Estimated by a model fitted to DFT

ML-estimated r²SCAN+rVV10 gives Ca(001) on N-ended MoN(11−20) (δ-MoN structure) (remark: this method has passed no lab check, and failed one on pairs that react) a work of interfacial separation per unit area of 2.4 J m⁻².
ML-estimated r²SCAN+rVV10 predicts that Nb5N6(10-10) [P6_3/mcm] grown on LiBr(100) [Fm-3m] (remark: this method failed a lab check: work of separation) has an interface separation energy of 1 J m⁻².
ML-estimated r²SCAN+rVV10 gives BaF2(110) [Fm-3m] grown on CuGaSe2(110) [I-42d] an interface separation energy of 0.4 J m⁻².
ML-estimated r²SCAN+rVV10 gives Ag(111) [Fm-3m] grown on Bi2Al4O9(010) [Pbam] (remark: this method failed a lab check: work of separation) an interface separation energy of 0.3 J m⁻².
ML-estimated r²SCAN+rVV10 gives Pd4S(001) [P-42_1c] grown on Zr2Si(101) [I4/mcm] an interface separation energy of 4.7 J m⁻².
ML-estimated r²SCAN+rVV10 predicts that Na(100) [Im-3m] grown on Mg3NF3(100) [Pm-3m] (remark: this method failed a lab check: work of separation) has an interface separation energy of 0.6 J m⁻².
ML-estimated r²SCAN+rVV10 gives ScNbO4(110) [P2/c] grown on Ba3W2O9(01-12) [R-3c] an interface separation energy of 0.8 J m⁻².
ML-estimated r²SCAN+rVV10 predicts that Nb3Ge(110) [Pm-3n] grown on Ni3Si(100) [Pm-3m] has an interface separation energy of 4.8 J m⁻².
ML-estimated r²SCAN+rVV10 gives LiPd(10-11) [P-6m2] grown on Ga2O3(01-12) [R-3c] (remark: this method failed a lab check: work of separation) an interface separation energy of 2 J m⁻².
ML-estimated r²SCAN+rVV10 predicts that ScB12(111) [Fm-3m] grown on YB12(111) [Fm-3m] has an interface separation energy of 6.1 J m⁻².
ML-estimated r²SCAN+rVV10 gives NbGe2(10-10) [P6_222] grown on ThTe(110) [Pm-3m] an interface separation energy of 2.2 J m⁻².
ML-estimated r²SCAN+rVV10 predicts that LiI(110) [Fm-3m] grown on SrCuAs(10-10) [P6_3/mmc] has an interface separation energy of 0.6 J m⁻².
ML-estimated r²SCAN+rVV10 gives ScSe(100) [Fm-3m] grown on La4Ti3O12(10-14) [R-3] (remark: this method failed a lab check: work of separation) an interface separation energy of 1.2 J m⁻².
ML-estimated r²SCAN+rVV10 gives MoC(10-10) [P-6m2] grown on LaCuOSe(100) [P4/nmm] (remark: this method failed a lab check: work of separation) an interface separation energy of 1.3 J m⁻².
ML-estimated r²SCAN+rVV10 predicts that PbClF(001) [P4/nmm] grown on NaTmS2(10-14) [R-3m] has an interface separation energy of 0.6 J m⁻².
ML-estimated r²SCAN+rVV10 predicts that TaNi2(001) [I4/mmm] grown on WSi2(110) [I4/mmm] has an interface separation energy of 4.7 J m⁻².
ML-estimated r²SCAN+rVV10 predicts that ScSi(001) [Cmcm] grown on Sm2O2S(0001) [P-3m1] (remark: this method failed a lab check: work of separation) has an interface separation energy of 1.3 J m⁻².
ML-estimated r²SCAN+rVV10 gives IrSi(101) [Pnma] grown on CaCd2As2(10-11) [P-3m1] (remark: this method failed a lab check: work of separation) an interface separation energy of 1.4 J m⁻².
ML-estimated r²SCAN+rVV10 predicts that Au(111) [Fm-3m] grown on Rh2P(110) [Fm-3m] has an interface separation energy of 2.4 J m⁻².
ML-estimated r²SCAN+rVV10 gives W2B(211) [I4/mcm] grown on Mg(10-10) [P6_3/mmc] an interface separation energy of 3 J m⁻².
ML-estimated r²SCAN+rVV10 predicts that CoPt(100) [P4/mmm] grown on TaSb2(10-1) [C2/m] has an interface separation energy of 3 J m⁻².
ML-estimated r²SCAN+rVV10 gives NiSi2(110) (fluorite structure) with a Cr(110) overlayer (remark: this method has passed no lab check, and failed one on pairs that react) a work of interfacial separation per unit area of 3.8 J m⁻².
ML-estimated r²SCAN+rVV10 gives Pm-3n Nb3Ge(100) on Fm-3m SrO(100) (remark: this method failed a lab check: work of separation) an interface separation energy of 1.6 J m⁻².
ML-estimated r²SCAN+rVV10 gives Ta2B(001) [I4/mcm] grown on HfRu(111) [Pm-3m] an interface separation energy of 4.9 J m⁻².